Machine-learning estimates, not calculations

| formula | space group | case | functional | remark | result |
|---|---|---|---|---|---|
| HfZrO4 | Pc | Cd on Hf's site next to Lu on Hf's site, an ordered alloy | surrogate HSE06 | - | pair binding energy for neutral pair from neutral constituents (positive = bound) 0.69 eV |
| alpha-quartz silicon(IV) oxide | - | pair made of germanium replacing silicon and rhenium replacing silicon (Ge$_{\mathrm{Si}}$–Re$_{\mathrm{Si}}$) | estimated HSE06 | shallow levels aren't counted | (+/0) CTL above the VBM 4.22 eV |